a-Al0.62Ta0.38O0.77N0.74
functional: ML-r2SCAN+rVV10
remark: a learned potential made the glass
density ρ: 6.1 g/cm³

amorphous 71SiO2·29ZrO2
functional: ML-r2SCAN+rVV10
remark: a learned potential made the glass
density ρ: 3.0 g/cm³

amorphous Zn44P33Al20Ba3 oxide
functional: ML-r2SCAN+rVV10
remark: a learned potential made the glass
density ρ: 3.8 g/cm³

amorphous 39.9Y2O3-60.1ZnO (mol%)
functional: ML-r2SCAN+rVV10
remark: a learned potential made the glass
density ρ: 5.3 g/cm³

amorphous 45.3HfO2-44.2TiO2-10.5Y2O3 (mol%)
functional: ML-r2SCAN+rVV10
remark: a learned potential made the glass
density ρ: 6.6 g/cm³

amorphous Sn69Mg31 oxide
functional: ML-r2SCAN+rVV10
remark: a learned potential made the glass
density ρ: 5.8 g/cm³

amorphous 36.9HfO2-35.7ZrO2-16.6Nb2O5-10.8La2O3 (mol%)
functional: ML-r2SCAN+rVV10
remark: a learned potential made the glass
density ρ: 6.5 g/cm³

a-Ba28Te35Se37
functional: ML-r2SCAN+rVV10
remark: a learned potential made the glass
density ρ: 5.3 g/cm³

a-Si0.46Y0.34Zr0.2O0.84N0.66
functional: ML-r2SCAN+rVV10
remark: a learned potential made the glass
density ρ: 4.3 g/cm³

amorphous Al38Hf33Zr29 oxide
functional: ML-r2SCAN+rVV10
remark: a learned potential made the glass
density ρ: 6.3 g/cm³

amorphous 55.9TiO2-32.4BaO-10.1Nb2O5-1.7Ga2O3 (mol%)
functional: ML-r2SCAN+rVV10
remark: a learned potential made the glass
density ρ: 4.6 g/cm³

Fe79B13Nb8 metallic glass
functional: ML-DFT-r2SCAN
remark: a learned potential made the glass
density ρ: 7.6 g/cm³

a-Si0.82Nb0.18O1.546N0.363
functional: ML-r2SCAN+rVV10
remark: a learned potential made the glass
density ρ: 2.9 g/cm³

a-Nb22S21Te47Se10
functional: ML-r2SCAN+rVV10
remark: a learned potential made the glass
density ρ: 5.0 g/cm³

a-Ta0.75Hf0.14B0.11O1.136N0.789
functional: ML-r2SCAN+rVV10
remark: a learned potential made the glass
density ρ: 8.5 g/cm³

amorphous 90.5B2O3-9.5TiO2 (mol%)
functional: ML-r2SCAN+rVV10
remark: a learned potential made the glass
density ρ: 2.0 g/cm³

a-Sb50Si22Te28
functional: ML-r2SCAN+rVV10
remark: a learned potential made the glass
density ρ: 5.4 g/cm³

Fe73B21Mg6 metallic glass
functional: ML-DFT-r2SCAN
remark: a learned potential made the glass
density ρ: 6.8 g/cm³

amorphous 60.3SiO2-27.9HfO2-11.7La2O3 (mol%)
functional: ML-r2SCAN+rVV10
remark: a learned potential made the glass
density ρ: 4.9 g/cm³

amorphous 65.6ZnO-9.3Ga2O3-16.4GeO2-8.7PbO (mol%)
functional: ML-r2SCAN+rVV10
remark: a learned potential made the glass
density ρ: 5.6 g/cm³

amorphous Si53Al35Y12 oxynitride with 22% N
functional: ML-r2SCAN+rVV10
remark: a learned potential made the glass
density ρ: 3.1 g/cm³

a-La32Sb36S32
functional: ML-r2SCAN+rVV10
remark: a learned potential made the glass
density ρ: 5.7 g/cm³

amorphous 56.7TeO2-40.2SiO2-3.1Bi2O3 (mol%)
functional: ML-r2SCAN+rVV10
remark: a learned potential made the glass
density ρ: 4.7 g/cm³

Ta92Nb8 metallic glass
functional: ML-DFT-r2SCAN
remark: a learned potential made the glass
density ρ: 15.2 g/cm³